# ML estimates for known or invented materials

When amorphous Ga₁₆S₄₅Te₃₁Zr₈ is calculated with ML-r2SCAN+rVV10 (remark: a learned potential made the glass), the density ρ is 4.30 g/cm³.

We ran ML-r²SCAN on hexagonal Fe-Ag-Mg compound Fe₆AgMg₂ in P6̄2m, no. 189 and found that its formation energy per atom is 0.19 eV/atom.

We ran ML-HSE06 with spin–orbit coupling on the junction between InₓGa₁₋ₓN (x = 0.0625) and AlₓGa₁₋ₓN (x = 0.25) grown on ZnO(0001) (remark: this method failed a lab check) and found that its conduction-band offset (second layer minus the first layer) is 0.42 eV.

When cubic boron phosphide(110) in F4̄3m, no. 216 is calculated with ML-r²SCAN, the ionization potential (IP) is 5.69 eV.

We ran ML-r2SCAN+rVV10 on tetragonal Al3 Cs1 Li1 Pt3 Zn2 in P4/nmm, no. 129 and found that its modulus of rigidity is 19.5 GPa.

When hexagonal Sc-Al compound Sc₇Al in P6̄m2, no. 187 is calculated with ML-r²SCAN, the free-carrier plasma frequency is 2.04 eV.

We ran ML-r²SCAN on the YRh₅/Ga₂AsSb (110) contact and found that its interface energy is -0.90 J m⁻².

When the (11-20) surface of Mn2Pd4AlSb in R-3m is calculated with ML-r²SCAN, the work function Φ is 4.50 eV.

When monoclinic Al2 H14 N2 O10 P2 Th4 in P2₁/c, no. 14 is calculated with ML-r2SCAN+rVV10, the electron effective mass is 5.8 m0.

We ran ML-r2SCAN with hybrid band edges on amorphous Ga2O3 on SiGe3 (remark: a learned potential made the glass; this method failed a lab check) and found that its conduction-band offset (insulator minus the semiconductor) is -0.05 eV.

When P42/mmc PtS(110) on Cmc21 K2S3(100) is calculated with ML-r2SCAN+rVV10 with HSE06 band edges, the valence-band offset (film minus the substrate) is 0.44 eV.

When cubic Al2 Ba3 Mn1 O12 Ru2 in Fm3̄m, no. 225 is calculated with ML-HSE06, the electronic contribution to the dielectric constant is 6.08.

When 1L-antimonene supported on Re (0001) is calculated with ML-r2SCAN+rVV10 with HSE06 band edges (remark: this method failed a lab check), the n-type Schottky barrier is 0.76 eV.

When triclinic Au1 C3 Co2 Ta2 Zn1 in P1, no. 1 is calculated with ML-r²SCAN, the modulus of rigidity is 93 GPa.

We ran ML-HSE06 on a learned potential's paths on migration of the mercury vacancy in monoclinic mercury phosphide HgP₂ in P2₁/c, no. 14 (ion charge: 2, path: the easiest) and found that its migration barrier is 0.81 eV.

When bixbyite Gd₂O₃ (110) on top of cubic SnF₃ (100) is calculated with ML-r2SCAN+rVV10 (remark: this method failed a lab check), the work of interfacial separation is 1.43 J m⁻².

When Li5AlZnSiTe6Se in Cm is calculated with ML-r²SCAN, the κL (avg., isotopically pure, 300 K, r2SCAN-BTE) is 3.6 W/m·K.

When La8Au3Zn in R-3m is calculated with ML-r2SCAN+rVV10, the predicted electronic band gap is 0.00 eV.

When tetragonal Co5 I2 Si1 in P4/mmm, no. 123 is calculated with ML-r²SCAN, the modulus of rigidity is 21.6 GPa.

When monoclinic magnesium nickel tungsten oxide MgNi₃W₄O₁₆ in P2, no. 3 is calculated with ML-r²SCAN, the total (electronic + ionic) dielectric constant is 14.4.

When trigonal Cr10 Ni10 Se7 Te7(112̄2) in P3̄1m, no. 162 is calculated with ML-r²SCAN, the γ_surf is 0.65 J m⁻².

When tetragonal Ta₄N₅ (001) on top of cubic CeO₂ (111) is calculated with ML-r2SCAN+rVV10 (remark: this method failed a lab check), the work of interfacial separation is 2.28 J m⁻².

We ran ML-r²SCAN on Nd2AlO3N in I4mm and found that its ion-clamped dielectric constant (r²SCAN) is 5.51.

When the (112) surface of TbAgAs2 in Pnma is calculated with ML-RPBE, the C adsorption energy (RPBE) is 3.80 eV.